Machine-learning estimates, not calculations

With surrogate r2SCAN+rVV10, we obtain for In2O3(110) (Ia-3) covered by Nb3Pt(110) (Pm-3n) (remark: this method failed a lab check: work of separation) a work of separation (WoS) of 3.72 J m⁻².